| compound | space group | theory | r2SCAN+SOC band gap [eV] |
|---|---|---|---|
| rubidium silver tantalum antimonide (Rb4AgTaSb2) | C2/m | ML-r²SCAN+SOC | 0.9 |